Estimated by a model fitted to DFT

Compound  Symmetry  Case  Method  Result
wurtzite AlN  P6₃mc  zinc substituting for aluminum neighboring lithium at an interstitial site  ML-estimated HSE06 hybrid DFT  E_bind (energy cost of separating the pair) for Zn_Al (q = -1) + Liᵢ (q = +1) ⇌ (Zn_Al–Liᵢ) (q = 0) 0.91 eV
Ge-I  -  substitutional nitrogen impurity neighboring lithium at an interstitial site  ML-predicted HSE06 hybrid DFT  E_bind (energy cost of separating the pair) for N_Ge (q = -1) + Liᵢ (q = +1) ⇌ (N_Ge–Liᵢ) (q = 0) 0.98 eV
A-La₂O₃  -  calcium substituting for lanthanum neighboring strontium substituting for lanthanum  ML-predicted HSE06 hybrid DFT  E_bind (energy cost of separating the pair) for Ca_La (q = 0) + Sr_La (q = 0) ⇌ (Ca_La–Sr_La) (q = 0) 0.66 eV
diamond cubic Si  Fd-3m  interstitial Co next to interstitial vanadium (V, which isn't a vacancy)  ML-predicted HSE06 hybrid DFT  E_bind (energy cost of separating the pair) for Coᵢ (q = +1) + vanadiumᵢ (q = 0) ⇌ (Coᵢ–vanadiumᵢ) (q = +1) 0.59 eV
3C-SiC  F-43m  Be on C's site next to Ge on Si's site  ML-estimated HSE06 hybrid DFT  E_bind (energy cost of separating the pair) for neutral defects 0.42 eV
α-quartz SiO₂  -  oxygen-on-silicon antisite defect neighboring the silicon vacancy  surrogate HSE06 hybrid DFT  E_bind (energy cost of separating the pair) for O_Si (q = -2) + V_Si (q = -2) ⇌ (O_Si–V_Si) (q = -4) 1.11 eV
zinc-blende SiGe  F-43m  B on Ge's site next to interstitial Li, an ordered alloy  surrogate HSE06 hybrid DFT  E_bind (energy cost of separating the pair) for B_Ge (q = -1) + Liᵢ (q = +1) ⇌ (B_Ge–Liᵢ) (q = 0) 0.3 eV
zinc-blende InP  F-43m  F on P's site next to W on In's site  ML-predicted HSE06 hybrid DFT  E_bind (energy cost of separating the pair) for Fermi level in the middle of the gap 0.41 eV
monoclinic ZrO2  P21/c  Ba on Zr's site next to interstitial Cr  ML-predicted HSE06 hybrid DFT  E_bind (energy cost of separating the pair) for neutral defects 4.79 eV
monoclinic HfO₂  P2₁/c  sodium substituting for hafnium neighboring hydrogen at an interstitial site  ML-predicted HSE06 hybrid DFT  E_bind (energy cost of separating the pair) for Na_Hf (q = -1) + Hᵢ (q = +1) ⇌ (Na_Hf–Hᵢ) (q = 0) 0.87 eV
α-SnO  P4/nmm  hydrogen at an interstitial site neighboring nitrogen at an interstitial site  ML-estimated HSE06 hybrid DFT  E_bind (energy cost of separating the pair) for Hᵢ (q = +1) + Nᵢ (q = -1) ⇌ (Hᵢ–Nᵢ) (q = 0) 1.28 eV
zinc-blende GaAs  F-43m  Te on As's site next to Ti on Ga's site  ML-HSE06 hybrid DFT  E_bind (energy cost of separating the pair) for Te_As (q = +1) + Ti_Ga (q = 0) ⇌ (Te_As–Ti_Ga) (q = +1) 0.15 eV
wurtzite ZnO  -  hafnium substituting for zinc neighboring niobium substituting for zinc  ML-estimated HSE06 hybrid DFT  E_bind (energy cost of separating the pair) for Hf_Zn (q = +2) + Nb_Zn (q = +3) ⇌ (Hf_Zn–Nb_Zn) (q = +5) -2.23 eV
monoclinic InGaZnO₄  P2/m  titanium substituting for gallium neighboring titanium substituting for gallium, ordered alloy phase  ML-HSE06 hybrid DFT  E_bind (energy cost of separating the pair) for Fermi level at the valence band maximum -0.21 eV
rutile SnO2  P42/mnm  Re on Sn's site next to interstitial O  surrogate HSE06 hybrid DFT  E_bind (energy cost of separating the pair) for Re_Sn (q = +1) + Oᵢ (q = -1) ⇌ (Re_Sn–Oᵢ) (q = 0) 2.18 eV
periclase (MgO)  -  boron substituting for magnesium neighboring chromium at an interstitial site  ML-predicted HSE06 hybrid DFT  E_bind (energy cost of separating the pair) for neutral defects 2.47 eV